Machine-learning estimates for possibly hypothetical materials (not calculations)

CaIn2Te4 (space group Cccm, orthorhombic) by ML-r2SCAN+rVV10 → hole effective mass 0.5 mₑ
non-crystalline Si0.52Zr0.29P0.19O2.095 by ML-r2SCAN+rVV10 (remark: a learned potential made the glass) → density ρ 3.0 g/cm³
Sc3HO2S2 (space group P3m1, trigonal) by ML-r2SCAN+rVV10 → hole effective mass 0.9 mₑ
Ca5In2Se2S6 (space group P-3m1, trigonal) by ML-GW (G₀W₀@HSE06) → estimated Eg 2.6 eV
Mg3BeS4 (space group I-42m, tetragonal), gallium substitutional on beryllium (Ga_Be) by ML-HSE06 (remark: further charges may be stable) → ε(+/0) − Ev 3.9 eV
Ni7SbAs2 (space group I4/mmm, tetragonal), (114) facet by ML-r²SCAN → work function Φ 4.7 eV
single-layer tungsten diselenide in contact with tantalum diselenide by ML-r2SCAN+rVV10 with HSE06 band edges (remark: this method failed a lab check) → electron barrier height 1.8 eV
Ni2MnSnO6 (space group R3, rhombohedral) by ML-r2SCAN+U → effective mass of electrons 2.0 mₑ
ordered Na2Ba0.75Sr0.25MgP2O8 (space group P-1, triclinic) by ML-HSE06 → estimated Eg 7.0 eV
Mg2Mo4Pd3Au3 (space group C2, monoclinic) by ML-r2SCAN+rVV10 → shear modulus G 69 GPa
InxAl1−xSb (x = 0.9375)/indium antimonide heterojunction on InAs(110) by ML-HSE06+SOC (remark: this method failed a lab check) → valence-band edge of In0.9375Al0.0625Sb above that of InSb 0.0 eV
Al0.3125Ga0.6875As0.875Sb0.125/In0.375Al0.125Ga0.5As0.5625P0.4375 heterojunction on GaAs(001) by ML-HSE06+SOC (remark: this method failed a lab check) → valence-band edge of Al0.3125Ga0.6875As0.875Sb0.125 above that of In0.375Al0.125Ga0.5As0.5625P0.4375 0.2 eV